MoSe2 (0001) (P63/mmc) deposited on PbZrO3 (001) (Pbam) by ML-r2SCAN+rVV10 -> shortest interatomic distance across the interface 3.08 angstrom
P63/mmc La(0001) on Immm K2PtS2(001) by ML-r2SCAN+rVV10 -> shortest interatomic distance across the interface 3.00 angstrom
Ta6S (100) (C2/c) deposited on MgO (100) (Fm-3m) by ML-r2SCAN+rVV10 -> shortest interatomic distance across the interface 2.17 angstrom
Ca3BiN (100) (Pm-3m) deposited on Sr4P2O (001) (I4/mmm), coincidence cell 2 by ML-r2SCAN+rVV10 -> shortest interatomic distance across the interface 2.34 angstrom
R-3m Sr3P2O8(0001) on Fm-3m TaC(100) by ML-r2SCAN+rVV10 -> shortest interatomic distance across the interface 2.44 angstrom
LaMg2 (110) (Fd-3m) deposited on HfZrO4 (10-2) (P21) [ferroelectric hafnia (210)] by ML-r2SCAN+rVV10 -> shortest interatomic distance across the interface 2.02 angstrom
Ba2Nb5O9 (001) (P4/mmm) deposited on Zr2InN (0001) (P63/mmc) by ML-r2SCAN+rVV10 -> shortest interatomic distance across the interface 2.28 angstrom
InGaO3 (0001) (P63/mmc) deposited on YSb (100) (Fm-3m) by ML-r2SCAN+rVV10 -> shortest interatomic distance across the interface 2.13 angstrom
Pnma HfSi(001) on P31c Si3N4(10-10) by ML-r2SCAN+rVV10 -> shortest interatomic distance across the interface 1.95 angstrom
LaNbO4 (010) (C2/c) deposited on Mg3BN3 (10-10) (P63/mmc) by ML-r2SCAN+rVV10 -> shortest interatomic distance across the interface 1.97 angstrom
C2/m TiO(20-1) on Pnma SrHfO3(010) by ML-r2SCAN+rVV10 -> shortest interatomic distance across the interface 2.02 angstrom
Ru (10-10) (P63/mmc) deposited on Bi2Se3O10 (11-1) (C2/c) by ML-r2SCAN+rVV10 -> shortest interatomic distance across the interface 1.99 angstrom